Estimates, from a fitted model

SrB<sub>2</sub>GeSe<sub>6</sub> displays an ML-estimated thermal conductivity of 0.83 W/(m K). Q: What is the ML-estimated volume per atom of NaMnSO7?
A: 13.50 Å³.